1. palladium diarsenide [Pa-3, No. 205]: ML-r²SCAN formation energy per atom -0.35 eV/atom
2. Rh3Zn2Al [Cmmm], Rh and Zn on each other's sites, charge: 0: ML-r²SCAN defect formation energy E<sub>form</sub> of a closely spaced antisite pair 1.58 eV
3. Fm-3m Au(111) on R-3m Bi2Te3(0001), fit 2: ML-r2SCAN+rVV10 with HSE06 band edges (remark: this method failed a lab check) Φ<sub>Bn</sub> -0.68 eV
4. Sr<sub>2</sub>Nb<sub>2</sub>O<sub>7</sub>(010)/B<sub>6</sub>As(10-11) stack: ML-r2SCAN+rVV10 with HSE06 band edges hole barrier from Sr<sub>2</sub>Nb<sub>2</sub>O<sub>7</sub> into B<sub>6</sub>As -2.22 eV
5. KNbBi<sub>2</sub>O<sub>6</sub> [R-3, No. 148]: ML-HSE06 estimated bandgap 3.92 eV
6. Zn<sub>5</sub>TiNd<sub>2</sub>P<sub>2</sub>O<sub>7</sub> [R-3m, No. 166], absolute temperature 300 K: ML-r²SCAN isotope-pure lattice thermal conductivity (LTC) 4.5 W m⁻¹ K⁻¹
7. a-Ca<sub>0.5</sub>Ta<sub>0.5</sub>O<sub>1.5</sub>N<sub>0.17</sub>/GaN insulator-semiconductor interface: ML-r2SCAN with hybrid band edges (remark: a learned potential made the glass; this method failed a lab check) conduction band offset (barrier for electrons) 1.63 eV
8. (110)-oriented Mn<sub>7</sub>Nb surface [Im-3m, No. 229]: ML-RPBE oxygen adsorption energy calculated with the RPBE functional -1.61 eV
9. MnBBrCl<sub>4</sub> [C2/m, No. 12]: ML-r2SCAN+U+rVV10 effective mass of a hole (m*<sub>h</sub>) 4.7 m0
10. ordered AlSb<sub>0.5</sub>P<sub>0.5</sub> [P-4m2, No. 115]: ML-HSE06 estimated bandgap 1.14 eV
11. BaHf<sub>x</sub>Ti<sub>1−x</sub>O<sub>3</sub> (x = 0.25)/K<sub>x</sub>Ag<sub>1−x</sub>NbO<sub>3</sub> (x = 0.5) heterojunction on LaScO<sub>3</sub>(001): an ML model of a dielectric-dependent hybrid+SOC (remark: this method failed a lab check) hole barrier from BaHf<sub>0.25</sub>Ti<sub>0.75</sub>O<sub>3</sub> into K<sub>0.5</sub>Ag<sub>0.5</sub>NbO<sub>3</sub> -0.31 eV
12. ZrOs on SiGe(001): ML-r2SCAN with HSE06 band edges (remark: this method failed a lab check) Φ<sub>Bn</sub> 0.44 eV
13. Cs2Ga2Te5 [C2/c]: ML-r²SCAN ε<sub>∞</sub> (r2SCAN) 6.17
14. Al<sub>3</sub>Hf gate on a-HfO<sub>2</sub>, with 2 O/nm² at the interface: ML-r²SCAN (remark: a learned potential made the glass; this method failed a lab check) effective gate work function φ<sub>m</sub>,eff 3.58 eV
15. Ba<sub>2</sub>Si<sub>2</sub>H<sub>7</sub> [P-3, No. 147]: ML-r²SCAN ε<sub>∞</sub> (r2SCAN) 4.85
16. Rb2TiMo3O12 [C2]: ML-r²SCAN formation energy per atom -2.37 eV/atom
17. Al0.625Ga0.375As0.125Sb0.875/Al0.8125Ga0.1875Sb on Al0.0625Ga0.9375Sb(001): ML-HSE06+SOC (remark: this method failed a lab check) electron barrier from Al<sub>0.625</sub>Ga<sub>0.375</sub>As<sub>0.125</sub>Sb<sub>0.875</sub> into Al<sub>0.8125</sub>Ga<sub>0.1875</sub>Sb 0.04 eV
18. LaScN2 [P2_1, monoclinic]: ML-r²SCAN ε(0) 27.4
19. (11-2)-oriented Ge<sub>3</sub>AsSb surface [C2/m, No. 12]: ML-r²SCAN E<sub>surf</sub> 0.60 J/m^2
20. Hf<sub>3</sub>K<sub>2</sub>SiH<sub>6</sub>O<sub>12</sub> [R-3, No. 148]: ML-r²SCAN conduction-band effective mass 0.86 m0
21. (100)-oriented Mn<sub>3</sub>Mg<sub>11</sub>Sr<sub>2</sub>O<sub>19</sub> surface [P2<sub>1</sub>/m, No. 11]: ML-r²SCAN E<sub>surf</sub> 1.22 J/m^2
22. B<sub>9</sub>Co<sub>13</sub>Fe<sub>72</sub>Mo<sub>6</sub> amorphous alloy: ML-r²SCAN (remark: a learned potential made the glass; the modulus is about 15% above a fully relaxed glass's) modulus of elasticity 157 GPa
23. AlZnAsS [R3m, No. 160], Si replacing Al: ML-HSE06 (remark: further charges may be stable) (+1/0) charge transition level above the VBM 2.27 eV
24. Mg<sub>4</sub>Rh<sub>2</sub>Ba<sub>3</sub> [C2/m, No. 12]: ML-r²SCAN B<sub>0</sub> 26.5 GPa
25. Ga<sub>2</sub>Ti<sub>31</sub>N<sub>37</sub> [C2/m, No. 12]: ML-r²SCAN modulus of rigidity (G) 167 GPa
26. Ni<sub>3</sub>S<sub>2</sub>(01-12)/AlP(110) interface: ML-r2SCAN+rVV10 (remark: this method failed a lab check) work of separation W<sub>sep</sub> 1.49 J/m^2
27. MnMgB<sub>14</sub> [Imma, No. 74]: ML-r2SCAN+rVV10 modulus of rigidity (G) 181 GPa
28. (001)-oriented In<sub>3</sub>Si surface [I4/mmm, No. 139]: ML-r²SCAN E<sub>surf</sub> 0.34 J/m^2
29. Pd<sub>10</sub>IrSnMn<sub>4</sub> [Cm, No. 8]: ML-r²SCAN B<sub>0</sub> 164 GPa
30. Ca<sub>2</sub>Sr<sub>2</sub>BaGe<sub>2</sub>N<sub>6</sub> [C2/m, No. 12]: ML-r²SCAN ε<sub>∞</sub> (r2SCAN) 5.32
31. (001)-oriented FeB<sub>2</sub>PIr<sub>3</sub>Pd<sub>4</sub>Pt surface [Cmm2, No. 35]: ML-r²SCAN DFT-r2SCAN adsorption energy of atomic hydrogen -0.57 eV
32. AlNb<sub>2</sub>B<sub>6</sub> [P6/mmm, No. 191]: ML-r2SCAN+rVV10 B<sub>0</sub> 259 GPa